Surrogate-model predictions

With surrogate r2SCAN+rVV10, we obtain for Pnma Pd3B(110) on Pm-3m BaZrO3(100) (remark: this method failed a lab check: work of separation) a work of separation per unit area of 1.29 J/m2.

With surrogate r2SCAN+rVV10, we obtain for NbIr(110) [P4/mmm]/AgLaOS(102) [P4/nmm] (remark: this method failed a lab check: work of separation) a work of separation per unit area of 2.39 J/m2.

Calculations on AlSb(100) [F-43m]/GeTe(100) [Fm-3m] with surrogate r2SCAN+rVV10 yield a work of separation per unit area of 0.89 J/m2.

Calculations on Ga2O3(0001) [R-3c]/MgI2(0001) [P-3m1] with surrogate r2SCAN+rVV10 yield a work of separation per unit area of 0.32 J/m2.

Calculations on Cr(111) [Im-3m]/TaRu(111) [P4/mmm] with surrogate r2SCAN+rVV10 yield a work of separation per unit area of 4.4 J/m2.

With surrogate r2SCAN+rVV10, we obtain for GaPO4(0001) [P3121]/Rb2O(111) [Fm-3m] a work of separation per unit area of 1.24 J/m2.

With surrogate r2SCAN+rVV10, we obtain for Fe3Al2Si4(010) [Cmcm]/Cu(100) [Fm-3m] a work of separation per unit area of 3.16 J/m2.

With surrogate r2SCAN+rVV10, we obtain for BN(111)B [F-43m]/AlSb(111)B [F-43m] a work of separation per unit area of 2.24 J/m2.

With surrogate r2SCAN+rVV10, we obtain for LiGa(111) [Fd-3m]/Pm(0001) [P63/mmc] a work of separation per unit area of 1.64 J/m2.

Calculations on TiAl(101) [P4/mmm]/TbMg(100) [Pm-3m] with surrogate r2SCAN+rVV10 yield a work of separation per unit area of 2.56 J/m2.

Calculations on Fm-3m Pd(100) on Fm-3m Pt(100) with surrogate r2SCAN+rVV10 yield a work of separation per unit area of 4.62 J/m2.

Calculations on Cu3Au(100) [Pm-3m]/Sr(0001) [P63/mmc] with surrogate r2SCAN+rVV10 yield a work of separation per unit area of 2.21 J/m2.

With surrogate r2SCAN+rVV10, we obtain for Pna21 BiInO3(010) on Pmmn CrSBr(001) a work of separation per unit area of 0.32 J/m2.

Calculations on Cmcm V2B3(111) on P-6m2 MoP(10-10) with surrogate r2SCAN+rVV10 yield a work of separation per unit area of 2.7 J/m2.

With surrogate r2SCAN+rVV10, we obtain for Zr3O(10-11) [R-3c]/Ti2O(01-11) [P-3m1] a work of separation per unit area of 2.76 J/m2.

With surrogate r2SCAN+rVV10, we obtain for Ti3O(0001) [P-31c]/HoHg(111) [Pm-3m] a work of separation per unit area of 3.15 J/m2.

With surrogate r2SCAN+rVV10, we obtain for Ga(010)/O-terminated PtCoO2(0001) (delafossite structure) (remark: this method has passed no lab check, and failed one on pairs that react) an interface separation energy of 3.14 J/m2.

Calculations on Im-3m Fe(110) on P213 ZrOS(110) with surrogate r2SCAN+rVV10 (remark: this method failed a lab check: work of separation) yield a work of separation per unit area of 1.98 J/m2.

Calculations on I-43d Y2C3(100) on C2/m AlNbO4(001) with surrogate r2SCAN+rVV10 (remark: this method failed a lab check: work of separation) yield a work of separation per unit area of 1.49 J/m2.

With surrogate r2SCAN+rVV10, we obtain for TbZn(110) [Pm-3m]/NdCuS2(001) [P21/c] (remark: this method failed a lab check: work of separation) a work of separation per unit area of 1.73 J/m2.

Calculations on Re(0001) on TiO2-ended BaTiO3(001) (cubic perovskite structure) with surrogate r2SCAN+rVV10 (remark: this method failed a lab check: a work of adhesion's change between two substrates) yield an interface separation energy of 2.15 J/m2.

Calculations on TiAl(110) [P4/mmm]/Ag(100) [Fm-3m] with surrogate r2SCAN+rVV10 yield a work of separation per unit area of 2.93 J/m2.

With surrogate r2SCAN+rVV10, we obtain for In(110) [I4/mmm]/PdSb2(100) [Pa-3] a work of separation per unit area of 1.17 J/m2.

Calculations on Co(110) [Fm-3m]/CdS(11-20) [P63mc] with surrogate r2SCAN+rVV10 (remark: this method failed a lab check: work of separation) yield a work of separation per unit area of 1.76 J/m2.

Calculations on YP(100) [Fm-3m]/PrN(100) [Fm-3m] with surrogate r2SCAN+rVV10 (remark: this method failed a lab check: work of separation) yield a work of separation per unit area of 0.91 J/m2.

Calculations on Mo2B(001) [I4/mcm]/BaTe3(001) [P-421m] with surrogate r2SCAN+rVV10 (remark: this method failed a lab check: work of separation) yield a work of separation per unit area of 2.92 J/m2.

With surrogate r2SCAN+rVV10, we obtain for Ca(001)/TiSi(001) (FeB structure) (remark: this method has passed no lab check, and failed one on pairs that react) an interface separation energy of 1.81 J/m2.

With surrogate r2SCAN+rVV10, we obtain for HoS(100) [Fm-3m]/Pt3Si(10-1) [C2/m] a work of separation per unit area of 2.29 J/m2.

With surrogate r2SCAN+rVV10, we obtain for AlSb(110) [F-43m]/InAs(100) [F-43m] a work of separation per unit area of 0.89 J/m2.

Calculations on GaAsO4(01-12) [P3121]/SiO2(001) [I-42d] with surrogate r2SCAN+rVV10 yield a work of separation per unit area of 2.54 J/m2.

With surrogate r2SCAN+rVV10, we obtain for Zr(0001)/LaInO3(010) (orthorhombic perovskite structure) (remark: this method failed a lab check: a work of adhesion's change between two substrates) an interface separation energy of 4.11 J/m2.

With surrogate r2SCAN+rVV10, we obtain for Ba3SnO(111) [Pm-3m]/RbDyO2(10-14) [R-3m] (remark: this method failed a lab check: work of separation) a work of separation per unit area of 0.95 J/m2.